Estimated by a model fitted to DFT

We ran ML-estimated hybrid DFT (HSE06) on a Coᵢ-Va_Si pair in Si-I and found that its E_bind for Va_Si′ + Coᵢ• ⇌ (Va_Si–Coᵢ)× (positive if bound) is 1.73 eV. We ran estimated hybrid DFT (HSE06) on a Cuᵢ-Ge_Mg pair in B1 MgO and found that its E_bind for Ge_Mg× + Cuᵢ′ ⇌ (Ge_Mg–Cuᵢ)′ (positive if bound) is 1.64 eV. We ran ML-predicted hybrid DFT (HSE06) on a Mnᵢ-Zn_Ge pair in alpha-quartz GeO₂ in P3₁21 and found that its E_bind for Fermi energy at the conduction band edge (positive if bound) is 1.23 eV. We ran surrogate hybrid DFT (HSE06) on B on Zn's site next to W on Zn's site in InGaZnO4 in P2/m (an ordered alloy) and found that its E_bind for B_Zn• + W_Zn•• ⇌ (B_Zn–W_Zn)••• (positive if bound) is -0.22 eV.